{"formula": "tetragonal Mn4FeIr3", "sg": "P42/mcm", "case": "(001) facet", "xc": "ML-PBEsol", "E_vac − EF [eV]": 4.48}